Machine-learned estimates follow: all values approximate what the named method would give, and none is a calculation or measurement. Some random noise has been added.

For the relaxed work of separation (cost per unit area of detaching the film, with the impurity on the more favourable face) of Co(0001) on LaScO3(100) with hydrogen at a dose of 8.0e14 cm^-2 where the two meet (remark: this method failed a lab check: a work of adhesion's change between two substrates), surrogate r²SCAN+rVV10 yields about 1.09 J/m².
For Sn(100) on Sc-terminated ScB2(0001) with 0.42 ML of chlorine trapped beneath the film (remark: not checked against measurements), the surrogate r2SCAN interfacial work of separation (both surfaces relaxed, impurity retained by the one that binds it more strongly) is 0.8 J/m².
The entry for the vacancy–Zn complex (Vac<sub>Ce</sub>–Zn<sub>i</sub>) in ceria (cerium dioxide) (Fm-3m) records the surrogate HSE06 binding energy (positive if they attract) (between neutral defects) as 5.3 eV.
The surrogate r²SCAN+rVV10 functional places the film-substrate work of separation (including relaxation, with the impurity remaining on the surface where it is more stable) for Li2O(111) coated with Sn(100), with 1.2e15 chlorine atoms per square centimetre at the boundary (remark: this method failed a lab check: a work of adhesion's change between two substrates) at 0.6 J/m².
In this work, the pairing energy (positive means attraction) for neutral pair from neutral constituents for F on O's site next to interstitial H in InGaZnO4 (P2/m, an ordered alloy) at the surrogate HSE06 level is 0.4 eV.
In the case of interstitial carbon at the interface of Al (fcc) on Si(111) (remark: an idealized interface), the segregation energy (dopant energy at the best interface site minus that inside the semiconductor) from surrogate r2SCAN is -3.1 eV.
Property: pair binding energy (neutral defects, energy cost of separating the pair); system: Be at the Y position adjacent to interstitial Co (Be_Y–Co_i) in cubic Y2O3; surrogate HSE06 value: about 5.6 eV.
The predicted E_b (neutral pair from neutral constituents, positive = bound) for a vacancy of As next to interstitial Ti in zinc-blende AlAs (F-43m), using surrogate HSE06, is 2.3 eV.
Turning to Cl on O's site next to interstitial F in monoclinic ZrO2 (P21/c), the surrogate HSE06 pairing energy (positive means attraction) for neutral pair from neutral constituents amounts to about 3.57 eV.
The surrogate HSE06 data give the E_bind for neutral defects (> 0 is attractive) for a complex of silicon-site sodium and a scandium interstitial in tetragonal HfSiO4 (I41/amd, tetragonal) as 10.96 eV.
Going by surrogate HSE06, the total binding energy for the AsGa3V cluster in diamond cubic silicon (remark: all defects neutral) should be 5.3 eV.
For the W(110)/HfN(110) interface after the addition of 10.4 phosphorus atoms per square nanometre (remark: not checked against measurements), we find the surrogate r2SCAN relaxed interfacial work of separation to be 2.48 J/m².
We report the surrogate HSE06 binding energy of the complex for neutral pair from neutral constituents (> 0 is attractive) for a vacancy of O next to Ca on Cu's site in Cu2O (Pn-3m) as 0.0 eV.
The surrogate HSE06 pairing energy (> 0 is attractive) for neutral pair from neutral constituents for a defect pair of interstitial vanadium and a Ni-for-Si substitution in zinc-blende Si0.5Ge0.5 (an ordered alloy) is 2.4 eV.
Method: surrogate r²SCAN+rVV10; property: interfacial work of separation (both surfaces relaxed, impurity retained by the one that binds it more strongly); structure: the Ir(001)/IrO2(101) boundary decorated with 1.2e15 sulfur atoms per square centimetre (remark: this method has passed no lab check, and failed one on pairs that react); value: 0.82 J/m².
Here the segregation energy (best interface site versus semiconductor bulk, negative values favour pile-up) for the C_i defect at the a-Lu0.8Ti0.2O1.6/Si(100) interface (remark: an idealized interface; a learned potential made the glass) is given by surrogate r2SCAN as -0.7 eV.
Surrogate HSE06 predicts the binding energy (energy cost of separating the pair) for neutral defects for Mn in an interstitial position neighboring F in an interstitial position (Mn_i–F_i) in zinc blende GaP to be 1.95 eV.
Surrogate HSE06 E_bind (neutral pair from neutral constituents, energy cost of separating the pair) for F_i-Y_Si in diamond cubic silicon: 2.2 eV.
